Surrogate-model predictions for real and hypothetical materials:

Calculations on cadmium(0001) deposited on sodium tantalate (010) with ML-r2SCAN+rVV10 with HSE06 band edges yield an electron barrier of 0.46 eV.